At the ML-r2SCAN+rVV10 with HSE06 band edges level, I-42d CuInS<sub>2</sub>(101) covered by Fd-3m ZnAl<sub>2</sub>O<sub>4</sub>(111) shows a valence-band offset (film minus the substrate) of -2.16 eV.
According to ML-r2SCAN+rVV10 with HSE06 band edges, F-43m CuBr(110) on C2/m Al2O3(100) has a valence-band offset (film minus the substrate) of 2.14 eV.